Estimated by a model fitted to DFT

surrogate r²SCAN+rVV10 predicts that the cubic SrO (100)/antifluorite Na2Te (111) interface has a W_sep of 0.46 J/m2.

surrogate r²SCAN+rVV10 predicts that the cubic DyH2 (111)/orthorhombic V3B4 (001) interface has a W_sep of 2.73 J/m2.

surrogate r²SCAN+rVV10 gives the β-W (110)/cubic LaNi2 (110) interface a W_sep of 4.02 J/m2.

surrogate r²SCAN+rVV10 predicts that the trigonal Sc2C (0001)/body-centered tetragonal In (110) interface has a W_sep of 2.33 J/m2.

surrogate r²SCAN+rVV10 predicts that the orthorhombic Ag2SiO3 (001)/cubic BaS (100) interface has a W_sep of 1.25 J/m2.

surrogate r²SCAN+rVV10 predicts that the fcc Pd (100)/delafossite PtCoO2 (01-12) interface has a W_sep of 2.46 J/m2.

surrogate r²SCAN+rVV10 gives the TiSi-terminated Ti5Si3 (0001)–Ta (110) interface (remark: this method has passed no lab check, and failed one on pairs that react) a W_sep of 4.24 J/m2.

surrogate r²SCAN+rVV10 gives the hexagonal MnAs (10-10)/tetragonal ZrO2 (001) interface (remark: this method failed a lab check: work of separation) a W_sep of 0.67 J/m2.

surrogate r²SCAN+rVV10 gives the hexagonal Zn (0001)/tetragonal InGaP2 (100) [zincblende (110)] interface (remark: this method failed a lab check: work of separation) a W_sep of 0.83 J/m2.

surrogate r²SCAN+rVV10 predicts that Ccce AuSn4(001) on P4/nmm Ta2Se(001) has a W_sep of 0.49 J/m2.

surrogate r²SCAN+rVV10 gives the cubic VN (100)/cubic SrSe (100) interface (remark: this method failed a lab check: work of separation) a W_sep of 0.63 J/m2.

surrogate r²SCAN+rVV10 predicts that the MgAl2O4 (001)–NiAl (110) interface (remark: this method failed a lab check: a work of adhesion's change between two substrates) has a W_sep of 0.62 J/m2.

surrogate r²SCAN+rVV10 gives the rock-salt HoN (100)/tetragonal Bi2OS2 (001) interface a W_sep of 0.65 J/m2.

surrogate r²SCAN+rVV10 gives the tetragonal Nb3B2 (100)/rhombohedral AgScO2 (01-12) interface (remark: this method failed a lab check: work of separation) a W_sep of 3.04 J/m2.

surrogate r²SCAN+rVV10 predicts that the PdSi (011)–Nb (110) interface (remark: this method has passed no lab check, and failed one on pairs that react) has a W_sep of 3.57 J/m2.

surrogate r²SCAN+rVV10 gives the cubic IrP3 (100)/cubic Ge (100) interface a W_sep of 1.99 J/m2.

surrogate r²SCAN+rVV10 predicts that the hexagonal ScAl3C3 (0001)/layered LiNbO2 (0001) interface has a W_sep of 2.51 J/m2.

surrogate r²SCAN+rVV10 gives the Mn5Si3-type Y5Si3 (0001)/rhombohedral Sb2Te3 (0001) interface (remark: this method failed a lab check: work of separation) a W_sep of 2.18 J/m2.

surrogate r²SCAN+rVV10 gives the cubic MgAg (110)/fcc Pd (100) interface a W_sep of 3.8 J/m2.

surrogate r²SCAN+rVV10 predicts that R-3m Ge4As2Te7(0001) on R-3m Sb2Te2Se(0001) has a W_sep of 0.33 J/m2.

surrogate r²SCAN+rVV10 gives the orthorhombic Pd3B (001)/cubic ScPt3 (100) interface a W_sep of 3.51 J/m2.

surrogate r²SCAN+rVV10 gives the TaN-terminated tungsten carbide-structured TaN (10−11)–La (001) interface (remark: this method has passed no lab check, and failed one on pairs that react) a W_sep of 3.01 J/m2.

surrogate r²SCAN+rVV10 gives the tetragonal Ga2Te5 (100)/rhombohedral Ba2PCl (0001) interface a W_sep of 0.43 J/m2.

surrogate r²SCAN+rVV10 predicts that the tetragonal CuAl2 (110)/cubic SrMg (110) interface has a W_sep of 1.81 J/m2.

surrogate r²SCAN+rVV10 predicts that the ZrN (001)–Ce (001) interface (remark: this method has passed no lab check, and failed one on pairs that react) has a W_sep of 2.47 J/m2.

surrogate r²SCAN+rVV10 gives the cubic PbSe (100)/rhombohedral AlF3 (01-12) interface a W_sep of 0.22 J/m2.

surrogate r²SCAN+rVV10 gives the hexagonal Re (10-10)/tetragonal Zr3Te (100) interface a W_sep of 3.69 J/m2.

surrogate r²SCAN+rVV10 gives the CsCl-type SmRh (110)/cubic InP (110) interface (remark: this method failed a lab check: work of separation) a W_sep of 1.99 J/m2.

surrogate r²SCAN+rVV10 gives the tetragonal V8N (110)/tetragonal TaMoN (001) interface a W_sep of 3.85 J/m2.

surrogate r²SCAN+rVV10 gives Pm-3m TbMg(110) on Fm-3m TaN(100) a W_sep of 2.29 J/m2.

surrogate r²SCAN+rVV10 predicts that the hexagonal Nb3Te4 (10-10)/tetragonal Zr3GeO8 (001) interface (remark: this method failed a lab check: work of separation) has a W_sep of 1.24 J/m2.

surrogate r²SCAN+rVV10 gives the hexagonal Mo2GaC (0001)/pyrite-type PdSb2 (111) interface a W_sep of 3.24 J/m2.